According to ML-r2SCAN+rVV10 with HSE06 band edges, single-layer MoS2 supported on Mo(100) (remark: this method failed a lab check) has a Schottky barrier height for electrons of 0.79 eV. According to ML-r2SCAN with HSE06's shift, Ta0.72Y0.28O2.22 glass (remark: a learned potential made the glass; this method failed a lab check) has an estimated Tauc bandgap Eg of 4.80 eV. According to ML-r2SCAN+U, Fe11Ti(CO4)8 (P-1) has a formation energy per atom of -1.69 eV atom⁻¹. According to ML-r2SCAN+rVV10 with HSE06 band edges, a Pm-3m SrTl(110) contact on P-4m2 CdZnTe2(100) [zincblende (110)] (remark: this method failed a lab check) has a Schottky barrier height for electrons of 0.55 eV. According to ML-DFT (r2SCAN), Mg8Zr4Sn3Pb (Pmmm) has a formation energy per atom of -0.26 eV atom⁻¹. At the ML model of a dielectric-dependent hybrid with spin–orbit coupling level, the β-Ga1.75In0.25O3/β-AlGa0.5In0.5O3 heterojunction on a (001) β-Al0.25In0.25Ga1.5O3 substrate (remark: this method failed a lab check) shows a valence-band edge of β-In0.25Ga1.75O3 above that of β-AlIn0.5Ga0.5O3 of 0.02 eV. According to ML-DFT (r2SCAN), Ca8HfNbInMo2 (P1) has a formation energy per atom of 0.05 eV atom⁻¹. At the ML-DFT (r2SCAN) level, amorphous Al59Si17Mg14Mo10 oxide (remark: a learned potential made the glass) shows a static relative permittivity εr of 8.4. At the ML-DFT (r2SCAN) level, HfAgZn (P-6m2) shows a modulus of rigidity (G) of 54 GPa. According to ML-HSEsol, In2AlAsN3H3 (Cmc2_1) has a static dielectric constant κ of 8.5. According to ML-r2SCAN on a learned potential's paths, migration of the indium vacancy in Rh6ZnIn5 (Cmmm) (path: the easiest) has a migration energy of 1.48 eV. According to ML-DFT (r2SCAN), silicon lanthanum oxynitride glass (Si0.9La0.1O1.542N0.272) (remark: a learned potential made the glass) has an estimated electronic gap counting tail states of 3.65 eV.